These calculated values have been blurred a little, so none is exact

monoclinic ZrO2, Sr on Zr's site next to Ta on Zr's site by approximate HSE06 => ε(-1/-2) above the valence band maximum 5.02 eV
monoclinic HfO2, W on the Hf site beside substitutional Lu on the Hf sublattice by approximate HSE06 => charge transition level (+1/0) below the conduction band minimum 2.3 eV
germanium, nearest-neighbour configuration of the Ge vacancy and a vacancy on the Ge sublattice by approximate HSE06 (remark: v_Ge–v_Ge(0) may not be converged) => binding energy (positive if they attract) (v_Ge(0) + v_Ge(0) → v_Ge–v_Ge(0)) 2.26 eV
In0.5Ga0.5As, with In and Ga in alternate (001) planes (the real alloy is mostly random), Pt in interstitial configuration in the +1 charge state, unpaired electrons: 1 by approximate r2SCAN (remark: The search reached its limit of time before it had tried every likely hop, so a lower path is likelier than usual) => long-range migration barrier (at least along [1 -1 0]) 0.23 eV
crystalline InGaZnO4, with Ga and Zn ordered in rows, nearest-neighbour pair of N on the O sublattice and the F_i defect by approximate HSE06 (remark: N_O–F_i(0) can rearrange into a lower defect; the host may rearrange around N_O–F_i(0); N_O–F_i can rearrange into a lower defect; F_i can rearrange into a lower defect) => energy released by the reaction N_O(0) + F_i(0) → N_O–F_i(0) 0.88 eV
α-Al2O3, Si at a site normally held by Al next to Zn substituting for Al by approximate HSE06 => location of ε(0/-2) above the valence band edge 7.08 eV
wurtzite BeO, P atom at an interstitial site carrying total charge +5 by approximate r2SCAN (remark: In r2SCAN another form that isn't compact lies up to 0.1 eV below the one that the barrier counts from) => activation energy for migration (within the (0 0 1) plane) 2.88 eV
4H-SiC (P63mc), complex of Mg at a Si site and P in place of one Si atom by approximate HSE06 => complex binding energy, Mg_Si(-1) + P_Si(+1) → Mg_Si–P_Si(0) 0.93 eV
diamond cubic Si, In_Si substitutional defect immediately neighbouring substitutional As on the Si site by approximate HSE06 => neutral complex dissociation energy 1.52 eV
2H-MoS2, Se_S-V_Mo pair by approximate HSE06 => -1/-2 charge-state transition energy above the VBM 0.73 eV
wurtzite AlN, Zn_Al-Zr_Al complex by approximate HSE06 => binding energy with the Fermi level at the valence band's top -0.25 eV
zinc-blende GaSb, Ga_Sb-V_Sb pair by approximate HSE06 (remark: Ga_Sb–v_Sb(0) may not be converged; Ga_Sb–v_Sb can rearrange into a lower defect; Ga_Sb(-1) may not be converged; v_Sb can rearrange into a lower defect) => complex binding energy, Ga_Sb(-1) + v_Sb(+1) → Ga_Sb–v_Sb(0) 0.73 eV
wurtzite GaN (P63mc), Ca on the Ga sublattice directly beside C at a site normally held by N by approximate HSE06 => +2/-1 charge-state transition energy above the VBM 0.44 eV
Hf0.5Zr0.5O2 in hafnia's polar orthorhombic form, with Hf and Zr in alternate (001) planes, La in place of one Zr atom paired with a W_Hf substitution by approximate HSE06 => ε(-1/-2) measured down from the conduction band edge 0.57 eV
La2O3 (P-3m1), calcium migration by the vacancy mechanism, hexagonal, on La's site, paired with a vacancy of La, charge -4 by approximate HSE06 (remark: The guest and the vacancy have formal charges of one sign, so they may repel, and be kept together only by the definition) => diffusion barrier (within the (0 0 1) plane) 0.98 eV
SnO (P4/nmm), Ge(i), q = +2, tetragonal by approximate HSE06 => migration energy (within the (0 0 1) plane) 0.8 eV